Machine-learning estimates, not calculations

We ran ML-HSE06 on Li at an interstitial site complexed with substitutional Sc on the Si site (Li_{i}–Sc_{Si}) in alpha-quartz SiO2 (remark: shallow levels aren't counted) and found that its (0/2−) charge transition level above the VBM is 7.45 eV.
When B on Hf's site next to B on Hf's site in HfO2 (space group Pca21) is calculated with surrogate HSE06 (remark: shallow levels aren't counted), the (2−/4−) charge transition level above the VBM is 5.22 eV.
We ran ML-estimated HSE06 on substitutional Sn on the Ga site complexed with substitutional Nb on the Ga site (SnGa–NbGa) in GaN (remark: shallow levels aren't counted) and found that its (2+/+) charge transition level above the VBM is 2.22 eV.
When Ni at an interstitial site complexed with substitutional Ga on the Zr site (Ni_{i}–Ga_{Zr}) in monoclinic ZrO2 is calculated with surrogate HSE06 (remark: shallow levels aren't counted), the (+/0) charge transition level above the VBM is 2.43 eV.
When Sn on Al's site next to a vacancy of O in α-Al2O3 (space group R-3c) is calculated with ML-HSE06 (remark: shallow levels aren't counted), the (−/2−) charge transition level above the VBM is 7.33 eV.